Machine-learning estimates, not calculations

P63/mmc Ti3Al(10-10) on Pmmn Ag3Sn(021) | ML-predicted r2SCAN+rVV10 | work of separation: 3.04 J/m²
PrCd(100)/HoTe(100) | ML-predicted r2SCAN+rVV10 | work of separation: 1.3 J/m²
Li(110)/Ti₂AlN(0001) | ML-predicted r2SCAN+rVV10 | work of separation: 2.09 J/m²
Ni(111) on WO3(−101) (monoclinic tungsten trioxide structure) | ML-predicted r2SCAN+rVV10 (remark: this method failed a lab check: a work of adhesion's change between two substrates) | work of separation: 1.01 J/m²
ZrNi₃(10-10)/IrO₂(100) | ML-predicted r2SCAN+rVV10 | work of separation: 4.61 J/m²
P-6m2 WC(10-10) on P6/mmm ThNi2(10-11) | ML-predicted r2SCAN+rVV10 | work of separation: 4.26 J/m²
hexagonal ZnS(0001)B/CaF₂(111) | ML-predicted r2SCAN+rVV10 | work of separation: 0.43 J/m²
VRh₃(100)/AuI(001) | ML-predicted r2SCAN+rVV10 (remark: this method failed a lab check: work of separation) | work of separation: 1.38 J/m²